# Neural-network predictions for possibly hypothetical materials (not calculations)

* A15 W(110) on Bi2O2Se(103), lattice match 3: ML-r2SCAN+rVV10 (remark: this method failed a lab check) work of separation 2.9 J/m²
* Pd2Mg4Ba (space group P4_2/mnm): ML-r2SCAN meta-GGA formation energy -0.5 eV/atom
* Na3FeO3 (space group C2/m): ML-r2SCAN meta-GGA (remark: without LO-TO splitting) highest zone-center phonon 666 cm-1
* Cd5SeS4 (space group I-4), (100)-oriented surface: ML-r2SCAN+rVV10 ionization potential 6.1 eV